These calculated values have been blurred a little, so none is exact

## polar orthorhombic HfO2 (Pca2_1), titanium-oxygen pair (Ti_Hf–O_i)
approximate HSE06 hybrid DFT results
E_b (positive means attraction) for (Ti_Hf–O_i)⁰ formed from Ti_Hf⁰ + O_i⁰: -0.13 eV

## Si, indium-platinum pair (In_Si–Pt_Si)
approximate HSE06 hybrid DFT results
E_b (positive means attraction) for E_F at midgap: 0.71 eV

## wurtzite AlN (P63mc), B on Al's site next to Hf on Al's site
approximate HSE06 hybrid DFT results
E_b (positive means attraction) for E_F at the CBM: 0.62 eV

## GaAs, carbon-silicon pair (C_As–Si_As)
approximate HSE06 hybrid DFT results
E_b (positive means attraction) for E_F at the VBM: -0.47 eV

## corundum (Al2O3), chlorine-vacancy pair (Cl_O–V_O)
approximate HSE06 hybrid DFT results
E_b (positive means attraction) for neutral pair from neutral constituents: 1.52 eV

## α-quartz SiO2, fluorine-sulfur pair (F_O–S_O)
approximate HSE06 hybrid DFT results
remark: the host may rearrange around F_O–S_O(+2)
E_b (positive means attraction) for (F_O–S_O)⁺² formed from F_O⁺¹ + S_O⁺¹: -0.71 eV

## 4H-SiC, phosphorus-vacancy pair (P_C–V_Si)
approximate HSE06 hybrid DFT results
remark: P_C–v_Si(0) can rearrange into a lower defect; P_C–v_Si can rearrange into a lower defect; v_Si can rearrange into a lower defect
E_b (positive means attraction) for neutral pair from neutral constituents: 4.16 eV

## GaN, fluorine-phosphorus pair (F_N–P_N)
approximate HSE06 hybrid DFT results
E_b (positive means attraction) for E_F at the VBM: -0.07 eV